Output of a DFT surrogate for real and hypothetical materials (not first-principles results)

[ML-DFT-HSE06] Mg2Se2TeZn (Cmc21, #36), vacancy on the magnesium sublattice (V_Mg) (remark: further charges may be stable): acceptor level (-/0) above E_v = 1.05 eV
[ML-r²SCAN+rVV10 with HSE06 band edges] HfS3 (P21/m, #11), sulfur-site aluminum (Al_S) (remark: further charges may be stable): acceptor level (-/0) above E_v = 1.62 eV
[ML-r²SCAN with HSE06 band edges] Ba2LaTaO6 (P21/c), K on Ba's site (remark: further charges may be stable): acceptor level (-/0) above E_v = 0.93 eV
[ML-r²SCAN with HSE06 band edges] CaMgGe2O6 (C2/c), Zn on Ge's site (remark: further charges may be stable): acceptor level (-/0) above E_v = 1.74 eV
[ML-PBE0] Ge2N2O (Cmc21), Ga on Ge's site (remark: further charges may be stable): acceptor level (-/0) above E_v = 1.41 eV
[ML-r²SCAN+rVV10 with HSE06 band edges] Pb2CdS3 (P3m1), Li on Cd's site (remark: further charges may be stable): acceptor level (-/0) above E_v = 0.00 eV
[ML-DFT-HSE06] scheelite-type CaO4Se, oxygen-site nitrogen (N_O) (remark: further charges may be stable): acceptor level (-/0) above E_v = 2.96 eV
[ML-r²SCAN with HSE06 band edges] YZn3N3 (P63/mmc), Li on Zn's site (remark: further charges may be stable): acceptor level (-/0) above E_v = 0.00 eV
[ML-DFT-HSE06] CaGa2S4 (Fddd, #70), gallium-site magnesium (Mg_Ga) (remark: further charges may be stable): acceptor level (-/0) above E_v = 0.48 eV
[ML-r²SCAN+rVV10 with HSE06 band edges] CuIn5S8 (F-43m), interstitial Cu (remark: further charges may be stable): acceptor level (-/0) above E_v = 1.37 eV
[ML-r²SCAN+rVV10 with HSE06 band edges] Bi2Cu3Se6Y (C2/m, #12), selenium-site rhodium (Rh_Se) (remark: further charges may be stable): acceptor level (-/0) above E_v = 0.31 eV
[ML-DFT-HSE06] Ga5P3Se3 (Pmm2), N on Se's site (remark: further charges may be stable): acceptor level (-/0) above E_v = 0.30 eV
[ML-DFT-HSE06] orthorhombic O12Sc2W3, oxygen-site fluorine (F_O) (remark: further charges may be stable): acceptor level (-/0) above E_v = 5.42 eV
[ML-r²SCAN+rVV10 with HSE06 band edges] ordered W0.5Mo0.5S2 (P-3m1, #164), sulfur-site fluorine (F_S) (remark: further charges may be stable): acceptor level (-/0) above E_v = 1.35 eV
[ML-r²SCAN with HSE06 band edges] ThCuSe2 (P21/c), Ni on Cu's site (remark: further charges may be stable): acceptor level (-/0) above E_v = 0.90 eV
[ML-DFT-HSE06] MgTe (P63mc, #186), tellurium-site antimony (Sb_Te) (remark: further charges may be stable): acceptor level (-/0) above E_v = 1.12 eV